Estimated by a model fitted to DFT

Compound, Space group, System, Method, Result
AlN, -, Mo_Al-O_i, ML-estimated HSE06 hybrid DFT, binding energy of the complex (energy released on pairing) for neutral pair from neutral constituents 2.45 eV
4H-SiC, P63mc, Be on C's site next to Sc on Si's site, surrogate HSE06 hybrid DFT, binding energy of the complex (energy released on pairing) for Fermi level in the middle of the gap 0.21 eV
cubic O3Sc2, -, S_O-Y_Sc, ML-predicted HSE06 hybrid DFT, binding energy of the complex (energy released on pairing) for S_O^-1 + Y_Sc^0 ⇌ (S_O–Y_Sc)^-1 0.26 eV
CdTe, -, Na_Cd-Sb_Cd, ML-predicted HSE06 hybrid DFT, binding energy of the complex (energy released on pairing) for neutral pair from neutral constituents 1.88 eV